Estimates for ideal, clean interfaces

Formula & Theory & W$_{sep}$ [J m⁻²] \\
\hline
face-centered cubic Pt (100) on a NaCl-type NdSb (100) substrate & ML-estimated r²SCAN+rVV10 & 3.19 \\